Values estimated by a neural network for real and hypothetical materials (not first-principles results).

crystal & symmetry & functional & resistivity scaling figure of merit ρλ for the best axis [×10⁻¹⁶ Ω m²] \\
\hline
BaAlSi & P$\bar{6}$m2 & ML-r²SCAN & 17.7 \\
La$_3$Ga$_5$ & P4/mmm & ML-r²SCAN & 20.0 \\
Ni$_3$Sn$_2$ & I4/mmm & ML-r²SCAN & 9.7 \\
Sr4CoPdAs2 & Pm & ML-r²SCAN & 62.1 \\
Mn$_2$Lu$_4$Sb$_3$N$_2$ & I4/mmm & ML-r2SCAN+rVV10 & 34.9 \\
Sr$_2$HfZn & P321 & ML-r²SCAN & 31.6 \\
SrGa$_3$Au & I4mm & ML-r²SCAN & 12.2 \\
La₄ZnB₂S & No. 123 & ML-r²SCAN & 21.1 \\